Estimates from a network trained on simulations for real and hypothetical materials (not first-principles results).

Compound  Space group  Theory  Result
NaMnAs  P4/nmm  ML-r2SCAN+rVV10  highest Γ-point LO phonon wavenumber 257 cm^-1
CeSc4O6(OH)2Cl  Cc  ML-r2SCAN+U  zero-point energy 91 meV/atom
Na2Hf3Pb6Cl26  P1  ML-r2SCAN + SOC  VB spin-splitting coefficient α 0.0845 eV Å
Na2AgScF6  R3  ML-r2SCAN  Fröhlich coupling constant α for electrons 4.5